A fitted model's guesses (not simulated directly):

formula; symmetry; case; theory; result
orthorhombic MgGaZr2N4; Imma, orthorhombic; neutral Zr vacancy (V_Zr), Zr-rich; ML-DFT (r2SCAN); formation energy 2.9 eV
rhombohedral Mg3Ta2O8; R-3m, rhombohedral; (11-20) surface plane, from the bulk band edges; ML-hybrid DFT (HSE06); ionization potential 8.8 eV